Estimates from a network trained on simulations for possibly hypothetical materials (not simulated directly):

In2SiSe (space group I-42d) was studied in ML-r2SCAN+rVV10 shifted to the HSE06 gap, where its refractive index at 589 nm (across c) equals 3.96.